Q: What does ML-r²SCAN+rVV10 give for Pm-3m KZnF3(100) on Pmn21 Ag3PS4(110) (remark: this method failed a lab check)?
A: The ideal work of separation is 0.5 J/m^2.